- trigonal Ba3Ga3TaGe2O14 in P321, #150: ML-r2SCAN meta-GGA static dielectric constant 12.2
- NdMgTaO5 in P4/nmm: ML-r2SCAN meta-GGA static dielectric constant 13.0
- triclinic ZrAl2SiAg2O8 in P-1, #2: ML-r2SCAN meta-GGA static dielectric constant 10.4
- CsLuMo2O8 in P2/c: ML-r2SCAN meta-GGA static dielectric constant 10.3
- monoclinic Bi2(SeO3)3 in P21/c, #14: ML-r2SCAN meta-GGA static dielectric constant 19.8
- tetragonal ZnF2 in P42/mnm, #136: ML-r2SCAN meta-GGA static dielectric constant 7.6
- monoclinic CuAuS4 in P21/m, #11: ML-r2SCAN meta-GGA static dielectric constant 13.0
- tetragonal SrSe2 in I4/mcm, #140: ML-r2SCAN and r2SCAN+rVV10 static dielectric constant 10.4
- orthorhombic Zn2InAl3O8 in Pnma, #62: ML-r2SCAN meta-GGA static dielectric constant 10.0
- monoclinic MnSb4Se7 in Cm, #8: ML-r2SCAN and r2SCAN+rVV10 static dielectric constant 89
- orthorhombic CaMgF4 in Cmc21, #36: ML-r2SCAN+rVV10 static dielectric constant 9.0
- monoclinic Ni(BF4)F in C2/c, #15: ML-r2SCAN+U and HSE06 static dielectric constant 3.84
- monoclinic CaTh(VO4)2 in C2/m, #12: ML-r2SCAN meta-GGA static dielectric constant 13.3
- orthorhombic Mn2Al2V4B2O15 in Pmc21, #26: ML-r2SCAN+U+rVV10, with HSE06's ε∞ static dielectric constant 12.2
- orthorhombic K2CaS2 in Ibam, #72: ML-r2SCAN+rVV10 and HSE06 static dielectric constant 7.0
- trigonal Rb12Y7InB12O36 in P-3m1, #164: ML-r2SCAN meta-GGA static dielectric constant 9.1